Estimates, from a fitted model

ML-estimated volume per atom (CsO3Sb): 18.5 Å³